Values estimated by a neural network for materials that may not exist

| Formula | Symmetry | Case | Functional | Result |
|---|---|---|---|---|
| Pb3PdBi3 | #198 | - | ML-r²SCAN+rVV10 | mass density 11.0 g/cm³ |
| Y2Ir2O7 | Fd-3m | - | ML-DFT (r2SCAN) | constant-volume specific heat capacity at 298 K 0.309 J/(g K) |
| KRbBa2P6O18 | #2 | - | ML-r²SCAN + SOC | conduction-band spin splitting 0.0 meV |
| Cu2AsH12C15Br5N2 | #15 | - | ML-r²SCAN+rVV10 | DOS effective mass m*_DOS (holes) 9.3 m_e |
| RbLaHgS3 | Cmcm | - | ML-r²SCAN+rVV10 | Debye temperature θD from the average phonon frequency 273 K |
| NdIrGe | #129 | - | ML-DFT (r2SCAN) | reflectance (λ = 550 nm) 44.4 % |
| Ni2CuSn4 | #166 | - | ML-DFT (r2SCAN) | lowest free-carrier plasma energy 4.67 eV |
| YCu4Ag | #216 | - | ML-DFT (r2SCAN) | Poisson coefficient 0.341 |
| C4Li4MgN4O6 | #53 | - | ML-r²SCAN+rVV10 shifted to the HSE06 gap | index of refraction along c at a wavelength of 589 nm 1.68 |
| Ti2Ta4Ge3C3 | #15 | - | ML-DFT (r2SCAN) | largest principal plasma frequency 4.87 eV |
| BaSr2SnSe4 | #2 | - | ML-r²SCAN+rVV10 shifted to the HSE06 gap | direct absorption onset at α = 10 μm⁻¹ 2.87 eV |
| PtAu2Mg6 | I4/mmm | - | ML-DFT (r2SCAN) | average volume per atom 18.8 Å³ per atom |
| Sr2BNbO6 | #87 | - | ML-r²SCAN+U, of the electrons alone, at long wavelengths | n 2.04 |
| Sc4RhGa | Cmmm | - | ML-r²SCAN+rVV10 | DOS(EF) 0.61 per eV per atom |
| Ba4Ca2Al2Fe4O15 | #62 | - | ML-r²SCAN+U | constant-volume specific heat capacity at 298 K 0.472 J/(g K) |
| Sr2Ir3AgV4 | Cmmm | - | ML-DFT (r2SCAN) | luminous transmittance of a 10 nm thick film 22.9 % |
| Zn3BeAl8O16 | I-42d | - | ML-DFT (r2SCAN) | non-SOC r2SCAN band gap 5.18 eV |
| Cu2AlTe3 | #9 | - | ML-r²SCAN+rVV10 | D(EF) with spin-orbit interaction 0.432 per eV per atom |
| LuIn(BO3)2 | #148 | - | ML-DFT (r2SCAN) | effective mass of conduction electrons within the a–b plane 0.53 m_e |
| Na5NbO5 | C2/m | - | ML-r²SCAN shifted to the HSE06 gap | predicted offset of the absorption onset above the band gap 0.398 eV |
| Si7H9C7N15 | I-4 | at 300 K | ML-DFT (r2SCAN) | phonon thermal conductivity (κph) 4.3 W/mK |
| BiP3O9 | C2221 | - | ML-DFT (r2SCAN) | predicted V(∂Eg^dir/∂V) -4.30 eV |
| AsSbO4 | C2/c | - | ML-r²SCANh | predicted min. direct gap 4.23 eV |
| Y2MgAu3Zn4 | P1 | - | ML-DFT (r2SCAN) | E_form (SOC) -0.57 eV/atom |